Machine-learning estimates for possibly hypothetical materials:

[ML-HSE06 on a learned potential's paths] orthorhombic O8SiTi3 [Cmc2_1, #36], O vacancy hopping, ion charge: -2, path: the easiest: diffusion barrier = 0.9 eV
[ML-r²SCAN+rVV10 on a learned potential's paths] orthorhombic SeSn [Pnma, #62], Sn vacancy hopping, ion charge: 2, path: the easiest: diffusion barrier = 0.8 eV
[ML-r²SCAN on a learned potential's paths] YNi4Re4 [P42/nmc], Re migration by the vacancy mechanism, path: the easiest: diffusion barrier = 2.3 eV
[ML-r²SCAN on a learned potential's paths] orthorhombic BaIn2O4 [Cmcm, #63], O vacancy hopping, ion charge: -2, path: the easiest: diffusion barrier = 0.6 eV